Machine-learning estimates, not calculations

ML-predicted r2SCAN meta-GGA run on 3C-silicon carbide [F4̄3m], interstitial Ti (Tiᵢ) diffusion, q=+2 finished: migration barrier = 2.37 eV
estimated HSE06 hybrid DFT run on beta-Ga2O3 [C2/m], Ba on Ga's site next to N on O's site finished: association energy ((Ba_Ga–N_O)[+] formed from Ba_Ga[0] + N_O[+], isolated defects minus complex) = 1.29 eV
estimated r2SCAN meta-GGA run on fluorite-type cobalt disilicide [Fm3̄m], Vac_Si-mediated I_Si diffusion finished: migration barrier = 2.1 eV
estimated HSE06 hybrid DFT run on wurtzite zinc oxide, (Ni_Zn–P_O) defect complex (remark: shallow levels aren't counted) finished: trap level E_t − E_v (2+/+) = 0.52 eV